These calculated values have been blurred a little, so none is exact

formula  system  theory  remark  result
baddeleyite-type hafnium(IV) oxide  (Nb_{Hf}–La_{Hf}) defect complex  approximate HSE  the host may rearrange around La_Hf(+1)  E_b (positive means attraction) for (La_{Hf}–Nb_{Hf})[+2] formed from La_{Hf}[+1] + Nb_{Hf}[+1] 0.2 eV
4H-carborundum  (Cᵢ–P_{Si}) defect complex  approximate HSE  -  E_b (positive means attraction) for neutral pair from neutral constituents 1.36 eV
corundum (aluminum(III) oxide)  (Vac_{O}–C_{O}) defect complex  approximate HSE  -  E_b (positive means attraction) for neutral pair from neutral constituents 1.98 eV
Si (elemental silicon)  (Hᵢ–Sn_{Si}) defect complex  approximate HSE  -  (+1/−1) CTL above the VBM 0.83 eV